Approximate values: calculated results with some random noise added.

For reference, the approximate r²SCAN+rVV10 work of separation for P63/mmc Sr(0001) on P63/mmc Nb2AlC(0001) is 2.11 J/m².
Within approximate r²SCAN, the segregation energy (from the interior of Ge) for Be replacing Ge or Si at the interface between Ge and the Si(001) substrate (0.84 × 10¹⁴ atoms per square centimeter) comes to about 0.3 eV.
Based on approximate r²SCAN, the unrelaxed work of separation for a crystalline Nb/amorphous Al2O3 gate stack, interfacial oxygen 7 nm⁻² (remark: a learned potential made the glass) is estimated at about 1.68 J/m².
Density functional theory with approximate r²SCAN puts the migration barrier (along [0 1 0]) for interstitial platinum diffusion in orthorhombic YF3 (2+ charge state) at about 1.79 eV.
Question: For a pair made of an interstitial oxygen atom and antimony at a substitutional site in diamond cubic Si, what is the binding energy (positive if they attract) (between neutral defects) in approximate HSE06? Answer: about -0.51 eV.
Q: What is the approximate r²SCAN transition level above valence band (0/-2) for F on O's site next to Ga on Zr's site in monoclinic ZrO2 (P21/c)? A: about 4.23 eV.
If approximate r²SCAN+rVV10 is used for Na(110) on TaN-terminated Ta2N(−12−11), the resulting work of separation is 1.07 J/m².
Method: approximate HSE06; property: metastable transition level below conduction band (+1/0); structure: a pair made of sulfur on the oxygen site and fluorine on the oxygen site in alpha-quartz SiO2 (P3221) (remark: F_O–S_O(+1) has rearranged away from the named sites); value: about 2.41 eV.
The binding energy (positive if they attract) (Mg_Al(-1) + N_O(+3) → Mg_Al–N_O(+2)) obtained with approximate PBE0 for Mg on Al's site next to N on O's site in rhombohedral LaAlO3 (R-3c) is 0.2 eV.
The lowest energy found relative to the nearest pair (charge +2, 5.91 Å apart) for S on P's site next to Se on P's site in zinc-blende InP (F-43m), according to approximate r²SCAN, is 0.13 eV.
